We used a machine-learned model to estimate what the named method would give for every value below; these are not calculations or measurements. Some random noise has been added.

Question: For the Co-F pair (Co_C–F_i) in cubic C (No. 227), what is the E_bind (neutral pair from neutral constituents, energy cost of separating the pair) in ML-estimated hybrid DFT (HSE06)? Answer: 2.96 eV.
When the Ru–Zr complex (Ruᵢ–Zrᵢ) in fluorite CeO₂ is treated with ML-estimated hybrid DFT (HSE06), the association energy for neutral pair from neutral constituents (positive = bound) is 0.2 eV.
For the binding energy (positive if bound) for neutral pair from neutral constituents of Sn on Y's site next to interstitial Hf in cubic Y2O3 (Ia-3), ML-estimated hybrid DFT (HSE06) yields about 2.16 eV.
For a complex of the Se monovacancy and one C atom adsorbed on the sheet at nearest-neighbour separation in single-layer molybdenum diselenide (remark: all defects neutral), the pair binding energy expected from ML-estimated hybrid DFT (HSE06) is 3.26 eV.
The table lists the ML-estimated hybrid DFT (HSE06) defect-pair binding energy (all species neutral, positive for attraction) for substitutional Ti on the W site adjacent to substitutional Ta on the W site in single-layer tungsten disulfide as about 0.6 eV.
With exchange and correlation described by ML-estimated hybrid DFT (HSE06), the binding energy (positive if they attract) (between neutral defects) for Ni on Sc's site next to interstitial B in cubic Sc2O3 (Ia-3) is about 3.48 eV.
Based on ML-estimated hybrid DFT (HSE06), the Eb (neutral pair from neutral constituents, isolated defects minus complex) for an interstitial Ag atom paired with P at the O position in rutile TiO2 is estimated at 1.9 eV.
The ML-estimated hybrid DFT (HSE06) prediction for the pairing energy for neutral pair from neutral constituents (positive means attraction) of a boron–lithium defect pair (Bᵢ–Li_Cd) in zincblende CdTe (F4̄3m) is about 1.8 eV.
The ML-estimated hybrid DFT (HSE06) binding energy (positive if they attract) (between neutral defects) for a defect pair of the Cr interstitial and Ag replacing W in 2H-tungsten diselenide is 2.8 eV.
For a system consisting of a vacancy of Ca next to Br on F's site in CaF2 (Fm-3m), the ML-estimated hybrid DFT (HSE06) binding energy (positive if they attract) (between neutral defects) is about 3.0 eV.
Next is an arsenic–molybdenum defect pair (As_O–Mo_Ga) in monoclinic Ga2O3, where ML-estimated hybrid DFT (HSE06) puts the binding energy (positive if they attract) (between neutral defects) at 0.0 eV.
Note on a gold-for-lanthanum substitution next to a vacancy on the lanthanum sublattice in hexagonal La₂O₃ (P-3m1, trigonal): pairing energy for neutral defects (positive if bound) with ML-estimated hybrid DFT (HSE06) is about 0.0 eV.
For the pair binding energy (isolated defects minus complex) for neutral defects for the Ga(La)–As(O) complex in A-La₂O₃, the ML-estimated hybrid DFT (HSE06) value is 0.95 eV.
